Learned estimates of DFT results for materials that may not exist (not calculations):

ML-r²SCAN run on Sc₇Ga₃BP₆N₅ (Ima2, no. 46) finished: estimated Eg = 0.10 eV